Machine-learning estimates, not calculations

compound & method & remark & ideal work of separation (W$_{sep}$) [J/m2] \\
\hline
P63/mmc Nb2GaC(0001) on Pnma BaCu2Se2(101) & estimated r2SCAN+rVV10 & this method failed a lab check: work of separation & 2.81 \\
orthorhombic GeAsSe (001) with a cubic C (100) overlayer & estimated r2SCAN+rVV10 & - & 0.59 \\